Compound; Space group; System; Method; Remark; Result
BaMn3PbO8; P1; -; ML-r2SCAN+U+rVV10; -; bulk modulus B0 82 GPa
CaSi2S5; Cmce; Si on S's site; ML-r2SCAN+rVV10 with HSE06 band edges; further charges may be stable; (0/1-) acceptor level above the valence band 2.4 eV
In(101) in contact with Ca-terminated orthorhombic perovskite-type CaSnO3(010); -; -; ML-r2SCAN+rVV10; this method failed a lab check; ideal work of separation (W_sep) 0.7 J/m²
hexagonal La10Si8O3(10-10)/cubic RbBr(100); -; -; ML-r2SCAN+rVV10 with HSE06 band edges; this method failed a lab check; ΦBn 0.6 eV
VAsO4; Pnna, No. 52; -; ML-r²SCAN; -; hole mass 2.5 m0
orthorhombic ZnSb(100) on top of orthorhombic Ca2Sn(001); -; -; ML-r2SCAN+rVV10 with HSE06 band edges; -; valence band offset ΔEv (positive if lower in the substrate) -0.4 eV
Y in Al at 800 K; -; -; ML-r²SCAN; -; ΔG_seg (bulk → GB) -0.9 eV
Ni(001) in contact with fluorite-type PbF2(110); -; -; ML-r2SCAN+rVV10; this method failed a lab check; ideal work of separation (W_sep) 0.9 J/m²
ZnAl2GeSe6; P21212, No. 18; -; ML-r2SCAN+rVV10; -; bulk modulus B0 36 GPa
(01-11)-oriented Sn7Bi4Pt3Pb7 surface; P-3m1, No. 164; -; ML-r2SCAN+rVV10; -; E_vac − EF 4.1 eV
ZrTa3; Cmmm, No. 65; -; ML-r²SCAN; -; Drude plasma energy ħΩ_p 6.5 eV
La3YSn4O14; R-3m, No. 166; -; ML-PBEsol+U; without LO-TO splitting; top zone-centre optical mode 706 cm-1
(130)-oriented NiCo3N2 surface; Imm2, No. 44; -; ML-GGA-PBEsol; -; surface energy 1.4 J/m²
PbZr0.5Sn0.5O3/LaLuO3 heterojunction, strained to KTaO3 (001); -; -; an ML model of a dielectric-dependent hybrid with spin–orbit coupling; this method failed a lab check; valence band offset ΔEv (positive if lower in the second layer) 0.0 eV
Li4P2Si3O10; C2/c; neutral O vacancy, O-rich; ML-r2SCAN+U; -; E_form 5.0 eV
Cs2SrZn2BiF11; Cc, No. 9; -; ML-r²SCAN; without LO-TO splitting; top zone-centre optical mode 499 cm-1
Ge32Sb16Te52 glass; -; -; ML-r2SCAN with HSE06's shift; "a learned potential made the glass; this method failed a lab check"; estimated optical band gap (Tauc) 0.5 eV
Al0.5Ga0.5As0.75P0.25/AlAs0.1875Sb0.8125 on InP(001); -; -; ML-HSE06 with spin–orbit coupling; this method failed a lab check; conduction band offset ΔEc (positive if lower in the first layer) 0.3 eV
crystalline WN/ZrO2 gate stack, interfacial oxygen 4.5 nm⁻²; -; -; ML-r²SCAN; "a learned potential made the glass; this method failed a lab check"; effective work function 4.6 eV
BaNi2F6; P-31m, No. 162; -; ML-r2SCAN+U and HSE06; -; high-frequency dielectric constant 2.2
Y2PtSe; R-3m; -; ML-HSE06; -; estimated bandgap energy 0.0 eV
Mo(110) in contact with andalusite-type Al2SiO5(101); -; -; ML-r2SCAN+rVV10 with HSE06 band edges; -; ΦBn 2.6 eV
CdBaSiO4; P21/m; (11-3) surface, from the bulk band edges; ML-HSE06; -; ionisation energy 6.9 eV
Nb5RhIr4; P4/mmm; -; ML-r²SCAN; -; Drude plasma energy ħΩ_p 7.1 eV